# ML estimates for real and hypothetical materials (not first-principles results)

K3Al2N3 (space group C2/m) | ML-r2SCAN+rVV10 | m_h* 2.6 m_0
YAlCo4O8 (space group P-1) | ML-r2SCAN+U | m_h* 5 m_0
Rb2MgHF3 (space group Imm2) | ML-r²SCAN | m_h* 3 m_0
MgZnOS (space group Pnma) | ML-r²SCAN | m_h* 1.2 m_0
RaCaGa4O8 (space group Imm2) | ML-r²SCAN | m_h* 5 m_0
Ac2PbTe2 (space group R-3m) | ML-r2SCAN+rVV10 | m_h* 0.6 m_0
Y2(CN2)NBr (space group Cmmm) | ML-r²SCAN | m_h* 1.3 m_0
CdB10N2H8I2 (space group Cmmm) | ML-r2SCAN+rVV10 | m_h* 1.3 m_0
CsLiO (space group Cmce) | ML-r2SCAN+rVV10 | m_h* 5 m_0
NaH5P2O6 (space group R3) | ML-r²SCAN | m_h* 9 m_0
Y7Sc24MoO48 (space group Pca2_1) | ML-r²SCAN | m_h* 32 m_0
K3Na6Hf2BiO12 (space group Pmm2) | ML-r²SCAN | m_h* 5 m_0
Ga18H12N6NiO4 (space group P-1) | ML-r2SCAN+rVV10 | m_h* 2.4 m_0
Tl2UPu2S6 (space group P1) | ML-r2SCAN+rVV10 | m_h* 6 m_0
Ra2NpTl8SbSe18 (space group P2_1/c) | ML-r2SCAN+rVV10 | m_h* 2.4 m_0
AgScTeS (space group P-42m) | ML-r²SCAN | m_h* 0.7 m_0